Surrogate-model predictions for materials that may not exist (not simulated directly)

ML-r²SCAN+rVV10 with HSE06 band edges predicts that the HfSe$_3$(001) (P2$_1$/m)/MgSiAs$_2$(110) (I-42d) heterointerface has a valence-band offset (HfSe$_3$ minus MgSiAs$_2$) of -0.26 eV.

ML-DFT (r2SCAN) predicts that a-W$_{0.51}$Se$_{0.28}$S$_{0.21}$ (remark: a learned potential made the glass) has a DC dielectric constant of 15.5.

ML-r²SCAN+rVV10 with HSE06 band edges predicts that a CuTe(001) (Pmmn)/CsH(111) (Fm-3m) stack (remark: this method failed a lab check) has an n-type barrier height of 2.84 eV.

ML-hybrid DFT (HSE06) predicts that Cr$_7$OsC$_{16}$ (Pm, No. 6) has a predicted E$_g$ of 0.00 eV.

ML-DFT (r2SCAN) gives the Bi impurity in Pd at T = 650 K an intergranular segregation free energy of -0.40 eV.

ML-r²SCAN+rVV10 gives TiO$_2$(112) (I4$_1$/amd)/Bi$_2$O$_2$Se(101) (I4/mmm), lattice match 3 (remark: this method failed a lab check) a work of interfacial separation of 0.35 J/m².

ML-r²SCAN+rVV10 gives the cadmium–magnesium anti-site defect pair in ordered Mg$_{0.25}$Cd$_{0.75}$Se (I-42m, No. 121) (charge: 0) a ΔE for site exchange of a nearby atom pair of 0.03 eV.

ML-DD-RSH-CAM predicts that a vacancy on the As sublattice (VAs) in ordered Zn$_{0.5}$Hg$_{0.5}$GeAs$_2$ (I-4, No. 82) (remark: further charges may be stable) has a (+/0) level relative to the valence band maximum of 0.14 eV.

ML-DFT (r2SCAN) gives the (100) facet of ZrGa$_2$ (Fd-3m, No. 227) an E$_{surf}$ of 1.42 J/m².

ML-r²SCAN+rVV10 predicts that Y$_3$AgGa$_2$ (P4/mmm, No. 123) has a formation enthalpy of -0.55 eV/atom.

ML-DFT (r2SCAN) predicts that amorphous ZrO$_2$ with a MnTi metal gate (remark: a learned potential made the glass) has a rigid work of separation of 3.98 J/m².

ML-DFT (r2SCAN) predicts that Pd$_{0.66}$Zr$_{0.11}$B$_{0.23}$ metallic glass (remark: a learned potential made the glass) has a formation energy per atom (E$_{form}$) of -0.39 eV/atom.

ML-r²SCAN+rVV10 predicts that a-In$_{0.1}$Ge$_{0.21}$Se$_{0.69}$ (remark: a learned potential made the glass) has a density of 4.48 g cm⁻³.

ML-DFT (r2SCAN) gives crystalline VSc on amorphous HfO2 (remark: a learned potential made the glass) a rigid work of separation of 4.37 J/m².

ML-DFT (r2SCAN) predicts that Ca5Si3 on GaN(000-1) has an interfacial energy per unit area (γ$_{int}$) of 0.83 J/m².

ML-DFT (r2SCAN) predicts that Sr$_2$Pd$_6$As (C2/m, No. 12) has a formation enthalpy of -0.62 eV/atom.